Estimated by a model fitted to DFT

Formula	Theory	Remark	Work of separation [J/m²]
CuZn(110) bonded to CaCO3(10−14)	ML-r²SCAN+rVV10	this method failed a lab check: a work of adhesion's change between two substrates	0.57
film of Ti5Si4(001) (P41212) on InBi(001) (P4/nmm)	ML-r²SCAN+rVV10	-	1.9
film of Bi2Ir2O7(111) (Fd-3m) on LuRh2(100) (Fd-3m)	ML-r²SCAN+rVV10	-	3.26
film of InN(10-10) (P63mc) on CuCl(110) (F-43m)	ML-r²SCAN+rVV10	-	0.93
film of Ta2Se3(10-1) (P21/m) on SrAg5(11-21) (P6/mmm)	ML-r²SCAN+rVV10	-	0.97
film of YCuS2(100) (Pnma) on KBr(100) (Fm-3m)	ML-r²SCAN+rVV10	-	0.32
film of Nb2Se3(10-1) (P21/m) on KH(110) (Fm-3m)	ML-r²SCAN+rVV10	this method failed a lab check: work of separation	0.38
Fm-3m DyH2(111) on Fm-3m Ir(111)	ML-r²SCAN+rVV10	-	3.57
film of Lu(0001) (P63/mmc) on LaRh2(111) (Fd-3m)	ML-r²SCAN+rVV10	-	2.97
film of Pt(100) (Fm-3m) on Sc2C(01-11) (P-3m1)	ML-r²SCAN+rVV10	-	4.72
film of InVO4(010) (Cmcm) on MgPSe3(0001) (R-3)	ML-r²SCAN+rVV10	-	0.22
film of AgI(100) (F-43m) on Ca4Sb2O(001) (I4/mmm)	ML-r²SCAN+rVV10	-	0.66
film of HfSi(110) (Pnma) on ZrTe(10-10) (P-6m2)	ML-r²SCAN+rVV10	-	0.98
film of Pt3Te4(0001) (R-3m) on ThO2(111) (Fm-3m)	ML-r²SCAN+rVV10	this method failed a lab check: work of separation	0.69
film of ZnSnAs2(100) (I-42d) on PdSe2(001) (Pbca)	ML-r²SCAN+rVV10	-	0.58
film of ScB12(110) (Fm-3m) on NiSi3P4(102) (I-42m)	ML-r²SCAN+rVV10	this method failed a lab check: work of separation	3.06
Ni(001) bonded to CaWO4(112)	ML-r²SCAN+rVV10	this method failed a lab check: a work of adhesion's change between two substrates	1.11
C2/m AlNbO4(110) on F-43m TaRuSb(110)	ML-r²SCAN+rVV10	-	1.66
Pm-3m TiTc(110) on P42/mnm MoO2(100)	ML-r²SCAN+rVV10	-	3.5
I-42d CuGaSe2(101) on I-42d CuInSe2(101)	ML-r²SCAN+rVV10	-	0.83
film of VTc(110) (Pm-3m) on AlPO4(0001) (P3121)	ML-r²SCAN+rVV10	this method failed a lab check: work of separation	1.79
film of YB4(001) (P4/mbm) on NbN(100) (Fm-3m)	ML-r²SCAN+rVV10	-	2.3
film of Nb3Se4(11-20) (P63/m) on In(110) (I4/mmm)	ML-r²SCAN+rVV10	-	0.57
P-421c Pd4Se(001) on Im-3m Cr(100)	ML-r²SCAN+rVV10	-	3.93